Surrogate-model predictions

baddeleyite-type HfO2, interstitial F beside an As atom occupying an O site / ML-predicted HSE06 / stabilization energy of the pair in As_O(+7) + F_i(-1) → As_O–F_i(+6) 2.77 eV
4H-SiC (P63mc), one Li atom in an interstitial position with Cl substituting for C as its nearest neighbour / estimated HSE06 / binding energy (positive if they attract) (Cl_C(0) + Li_i(+1) → Cl_C–Li_i(+1)) 1.08 eV